However they are worded, all statements below give machine-learned estimates of the named method's results, not calculations or measurements. Some random noise has been added.

System: a N–Cr defect pair (N$_{\mathrm{i}}$–Cr$_{\mathrm{i}}$) in α-Ge; functional: estimated HSE06 hybrid DFT; binding energy (positive if they attract) (between neutral defects): about 2.4 eV.
Based on estimated HSE06 hybrid DFT, the binding energy (positive if they attract) (between neutral defects) for a nearest-neighbor Br_Si–Scᵢ pair in zinc-blende Si₀.₅Ge₀.₅ (ordered mixed crystal) is estimated at about 2.6 eV.
Checked the estimated HSE06 hybrid DFT binding energy (positive if they attract) (between neutral defects) for the F_i-Co_Ge associate in zinc-blende Si0.5Ge0.5 (modeled as an ordered alloy) and got about 0.65 eV.
For a system consisting of a pair made of boron in an interstitial position and a substitutional cobalt impurity (B_i–Co_Ge) in diamond-cubic germanium, the estimated HSE06 hybrid DFT pairing energy for neutral defects (> 0 is attractive) is about 2.7 eV.
Note that the estimated HSE06 hybrid DFT binding energy Eb for neutral pair from neutral constituents (positive if bound) for substitutional Na adjacent to substitutional S (NaSi–SSi) in diamond cubic Si (Fd3̄m, #227) is 3.01 eV.
Applied to the Br–F complex (Br(Ge)–F(Ge)) in zinc blende Si0.5Ge0.5 (ordered alloy phase), estimated HSE06 hybrid DFT gives the binding energy (positive if they attract) (between neutral defects) as 2.3 eV.
The estimated HSE06 hybrid DFT value of the stepwise interstitial binding energy for the Sb2V complex in diamond cubic Si (Fd-3m) with a single Cr interstitial attached (remark: all defects neutral) is 2.7 eV.
With the estimated HSE06 hybrid DFT functional, the pair binding energy (neutral defects, > 0 is attractive) for the (Hf<sub>Si</sub>–Zr<sub>i</sub>) defect complex in zinc-blende Si<sub>0.5</sub>Ge<sub>0.5</sub> (an ordered alloy) works out to about 1.20 eV.
Estimated HSE06 hybrid DFT | an extra Al atom between lattice sites added to a single Ga3V defect in diamond-cubic Ge (Fd-3m) (remark: all defects neutral) | interstitial-to-cluster binding energy | 4.4 eV
Within the estimated HSE06 hybrid DFT approximation, the binding energy of the complex (positive = bound) for neutral defects for Br<sub>Ge</sub>-Al<sub>i</sub> in zinc-blende Si<sub>0.5</sub>Ge<sub>0.5</sub> (F-43m, ordered alloy) takes the value 3.3 eV.
For the total association energy (energy released when the vacancy and all dopants come together, all species neutral) for a vacancy whose nearest neighbours include two Al and one Ga in diamond cubic elemental silicon, the estimated HSE06 hybrid DFT value is 3.8 eV.
Within the estimated HSE06 hybrid DFT approximation, the association energy (> 0 is attractive) for neutral defects for an Au–O defect pair (Au<sub>Ge</sub>–O<sub>i</sub>) in zinc-blende SiGe (F-43m, No. 216, atomically ordered alloy) takes the value about 0.8 eV.
Entry for an Au_Si-Y_Si pair in zinc-blende Si0.5Ge0.5 (ordered mixed crystal): estimated HSE06 hybrid DFT binding energy (positive if they attract) (between neutral defects) = 0.5 eV.
For a bromine–lithium defect pair (Br_Si–Li_i) in zinc blende Si0.5Ge0.5 (ordered mixed crystal), the estimated HSE06 hybrid DFT pairing energy (positive means attraction) for neutral pair from neutral constituents is 1.13 eV.
